Surrogate-model predictions

zincblende BAs, N interstitial migration, triply negative / estimated r²SCAN / migration barrier: 1.88 eV
4H-SiC, Si-vacancy-assisted migration of Si-site Hf, net charge 0 / estimated HSE / migration barrier: 5.61 eV
tetragonal ZrO₂, Ge interstitial migration, doubly positive / ML-r²SCAN / migration barrier: 1.82 eV
zincblende ZnSe, Ti interstitial migration, net charge +4 / estimated HSE / migration barrier: 1.76 eV
monoclinic HfO₂, Hf-vacancy-assisted migration of Hf-site Fe, net charge 0 / surrogate r²SCAN / migration barrier: 3 eV